Within ML-r2SCAN, SrHf2O5 (No. 12) is found to have a highest phonon frequency of 829 cm-1.
Lu3PS3 (No. 31) was studied in ML-r²SCAN+rVV10, where its highest phonon frequency equals 370 cm-1.
Within ML-r2SCAN, RbAc4YSiO10 (No. 12) is found to have a highest phonon frequency of 942 cm-1.
Within ML-r2SCAN, MgGaRhO4 (No. 74) is found to have a highest phonon frequency of 720 cm-1.
Within ML-r²SCAN+rVV10, BaCe2Te4 (No. 63) is found to have a highest phonon frequency of 165 cm-1.
Within ML-r2SCAN, Zn3Te2C3SeO15 (No. 46) is found to have a highest phonon frequency of 1534 cm-1.
Cu2V (No. 136) was studied in ML-r2SCAN, where its highest phonon frequency equals 314 cm-1.
Within ML-r2SCAN, Cu2F3 (No. 15) is found to have a highest phonon frequency of 535 cm-1.
Within ML-r2SCAN, Sr2B2O5 (No. 19) is found to have a highest phonon frequency of 1506 cm-1.
Within ML-r²SCAN+rVV10, BiHfSe (No. 12) is found to have a highest phonon frequency of 215 cm-1.
Within ML-r2SCAN, CuZn2SbSe4 (No. 160) is found to have a highest phonon frequency of 236 cm-1.
Sr4PtS2O12 (No. 139) was studied in ML-r²SCAN+U, where its highest phonon frequency equals 1144 cm-1.
C6H4Cl2N2TcS (No. 3) was studied in ML-r²SCAN+rVV10, where its highest phonon frequency equals 3304 cm-1.
Within ML-r²SCAN+rVV10, Tl5PaS5 (No. 12) is found to have a highest phonon frequency of 307 cm-1.
Within ML-r²SCAN+rVV10, Li4ZnHgGe2O8 (P2) is found to have a highest phonon frequency of 813 cm-1.
Within ML-r2SCAN, RuTa3O9 (No. 2) is found to have a highest phonon frequency of 914 cm-1.
Within ML-r2SCAN, La9Ta7As6S15 (No. 111) is found to have a highest phonon frequency of 371 cm-1.
Ba2MnMoO6 (No. 5) was studied in ML-r²SCAN+U, where its highest phonon frequency equals 775 cm-1.
SrFeNbO5 (C2/c) was studied in ML-r²SCAN+U, where its highest phonon frequency equals 844 cm-1.
Within ML-r2SCAN, RbHSeO4 (No. 19) is found to have a highest phonon frequency of 2813 cm-1.
Within ML-r²SCAN+rVV10, BiSb3Se6 (No. 8) is found to have a highest phonon frequency of 210 cm-1.
Within ML-r2SCAN, MgAsP (No. 24) is found to have a highest phonon frequency of 409 cm-1.
Within ML-r²SCAN+U, MoH12W2N6O9 (No. 154) is found to have a highest phonon frequency of 3555 cm-1.
Within ML-r2SCAN, SrZn(SeO4)2 (No. 148) is found to have a highest phonon frequency of 925 cm-1.
LaBO3 (Pnma) was studied in ML-r2SCAN, where its highest phonon frequency equals 1406 cm-1.
Within ML-r²SCAN+rVV10, Er2NI2Cl (No. 72) is found to have a highest phonon frequency of 625 cm-1.
AlCuZnAs2 (No. 23) was studied in ML-r2SCAN, where its highest phonon frequency equals 376 cm-1.
SrYSbO5 (No. 8) was studied in ML-r²SCAN+U, where its highest phonon frequency equals 775 cm-1.
YIn2 (No. 139) was studied in ML-r2SCAN, where its highest phonon frequency equals 174 cm-1.
Within ML-r²SCAN+rVV10, Ba2LaInS5 (Cmc21) is found to have a highest phonon frequency of 351 cm-1.
Within ML-r2SCAN, K2Nb3SbO11 (No. 2) is found to have a highest phonon frequency of 942 cm-1.
CsSrPO4 (No. 14) was studied in ML-r2SCAN, where its highest phonon frequency equals 1106 cm-1.